compound, symmetry, theory, result
MgGa₂TiO₆, No. 146, ML-DFT-r2SCAN, ionic permittivity 14.7
PuZrAg2, P4mm, ML-DFT-r2SCAN, elastic constant (C11) 114 GPa
MgPt₂Zn₃, No. 123, ML-DFT-r2SCAN, permittivity at 633 nm (ε2) 14.3
MgNi₈SbO₁₆, No. 25, ML-DFT-r2SCAN, volume 10.08 Å³/atom
Sr₄Pd₃Zn, No. 25, ML-DFT-r2SCAN, width of hyperbolic range 0.000 eV
YO, Fm-3m, ML-r²SCAN+rVV10, transverse sound speed 3.65 km/s
Sc4SnSbTe2, P2/m, ML-r²SCAN+rVV10, reflectance (550 nm) 40.3 %
MgPt₂GeO₆, No. 2, ML-DFT-r2SCAN, electron polaron binding 72 meV